However they are worded, all statements below give machine-learned estimates of the named method's results, not calculations or measurements. Some random noise has been added.

The surrogate HSE06 value of the pair binding energy (energy of the isolated neutral defects minus that of the neutral pair) for the first-neighbour pair formed by a single Se atom replacing O and one Cr atom in place of a host Be atom in BeO (P63mc) is 0.83 eV.
In the surrogate r2SCAN description of an interface holding 6.1 atoms of Cl per square nanometre between Pd(111) and α-cristobalite-type SiO2(101) (remark: not checked against measurements), the relaxed interfacial work of separation is about 0.0 J/m2.
According to surrogate r2SCAN, the energy of segregation (dopant at the optimal interface site minus dopant in the semiconductor) for an interface between amorphous ErLaO3 and Si(001) containing Ag at an interstitial site (remark: an idealized interface; a learned potential made the glass) equals -1.1 eV.
The predicted defect-pair binding energy for one Ti atom in an interstitial position paired with one vanadium atom in an interstitial position at nearest-neighbour distance in Al2O3 (C2/m) (remark: all defects neutral), using surrogate HSE06, is 1.5 eV.
For a system consisting of VSi2(11-21) (C40 structure) covered first with 10.5 atoms/nm² of Cl and then with NiAl(110) (remark: not checked against measurements), the surrogate r2SCAN relaxed interfacial work of separation is 0.3 J/m2.
This section concerns a layer of W(110) on a substrate of LaScO3(100) (orthorhombic perovskite structure) with B at an areal density of 10.9 nm^-2 sandwiched between them (remark: this method failed a lab check: a work of adhesion's change between two substrates), whose relaxed interfacial work of separation in surrogate r2SCAN+rVV10 is about 2.1 J/m².
Surrogate HSE06 | a single Ni interstitial and vanadium on the In sublattice side by side in In2O3 (Ia-3) | pair binding energy (neutral charge states, negative if unbound) | about 1.1 eV
The surrogate r2SCAN value of the relaxed separation work (lower of the values for leaving the impurity on the film or on the substrate) for a film of Pd(111) on ZrO2(110) (polar orthorhombic hafnia structure) with Mg at 9.4 atoms per nm² at the interface (remark: not checked against measurements) is 1.2 J/m².
The entry for a single MgV defect in Ge (Fd-3m) with the C interstitial attached (remark: all defects neutral) records the surrogate HSE06 interstitial trapping energy as about 3.65 eV.
The value we adopt for the surrogate HSE06 neutral-state binding energy of an extra Fe atom between lattice sites and one Ta atom in an interstitial position side by side in ZnO (P63mc) is about 1.35 eV.
Question: For CuZn(110) in contact with TaSi2(11-21) (C40 structure) across an interface containing 6.9e14 atoms/cm² of Mg (remark: this method has passed no lab check, and failed one on pairs that react), what is the relaxed work of separation in surrogate r2SCAN+rVV10? Answer: 2.3 J/m2.
